Machine-learning estimates (not simulated directly).

Sc2AgSi2 (110) surface (space group P4/mbm, #127) by ML-r2SCAN meta-GGA -> surface energy 1.55 J m-2
Cu2AuGeS4 (211) surface (space group I-42m, #121) by ML-RPBE -> E_vac − E_F 5.43 eV
melt-quenched amorphous silicon magnesium oxide (Mg/(Si+Mg) = 0.25) by an ML model of a learned potential -> density ρ 2.34 g/cm³
melt-quenched amorphous Ge–Sb–S (27 at.% Ge, 8 at.% Sb and 65 at.% S) by ML-r²SCAN+D3 (remark: a learned potential made the glass) -> energy of formation -0.27 eV per atom
Rb8SnPoGe4Pt2 (space group Pm, #6) by ML-r²SCAN+rVV10 -> effective mass of a hole (m*_h) 1.90 m₀
Al0.625Ga0.375As/Zn0.0625Mg0.9375S interface, coherently strained to (110)-oriented Ge by ML-HSE06 + spin-orbit coupling (remark: this method failed a lab check) -> ΔE_v (Al0.625Ga0.375As relative to Zn0.0625Mg0.9375S) 2.38 eV
Y2MgSi (space group Amm2), (100) surface by ML-r2SCAN meta-GGA -> surface energy 0.99 J m-2
LiYTi2N4 (space group Cmcm, #63) by ML-r2SCAN meta-GGA -> effective mass of a hole (m*_h) 0.66 m₀
Li5YS4 (space group C2/m, #12) by ML-HSE06 hybrid DFT -> high-frequency dielectric constant ε_∞ 4.25
Cs7TaP4 (space group P-1, #2) by ML-r²SCAN+rVV10 -> shear modulus μ 6.8 GPa
Sn2Ge3O4 (space group Cm) by ML-r²SCAN, quasi-harmonic to first order -> direction-averaged linear expansion coefficient α_L(300 K) computed with the r2SCAN functional 11.2 ppm/°C
melt-quenched amorphous Ge–Si–Te–Se (3 at.% Ge, 13 at.% Si, 71 at.% Te and 13 at.% Se) by ML-r²SCAN+D3 (remark: a learned potential made the glass) -> energy of formation 0.01 eV per atom